Estimates, from a fitted model

# ML-estimated formation enthalpy [eV/atom]; ML-estimated Debye temperature θ_D [K]; ML-estimated volume per atom [Å³/atom]; ML-estimated modulus of compression [GPa]; ML-estimated thermal expansion coefficient [ppm/K]
Co2MnZn: -0.13, 363, 12.15, 160, 13
Zr5N2: -1.20, 368, 17.14, 150, 7.4
Ce3Ga11 (space group Immm): -0.54, 289, 20.3, 79, 16
Na0.12Cs0.88Cl: -2.27, 162, 35.9, 18, 46
GdPt5: -0.58, 260, 17.63, 190, 8.0
NdSc13: -0.13, 320, 25.5, 54, 11
CeP5: -0.68, 328, 20.7, 50, 11
Mg3B4H12S3O24: -1.87, 526, 9.14, 43, 20
PdRe2O6 (space group No. 136): -1.42, 436, 11.05, 250, 4.7
CaAl3Sb2F21: -3.19, 365, 13.25, 31, 17
Tl4Re6Se11: -0.39, 143, 23.8, 36, 13
B2Se3: -0.23, 204, 22.0, 18, 17
Li3Hg2: -0.36, 181, 18.06, 33, 38
HfCu3: -0.17, 287, 14.08, 130, 13
V3Ge2: -0.41, 482, 14.14, 150, 12
Ce2Ta3O11: -3.42, 409, 13.05, 160, 6.6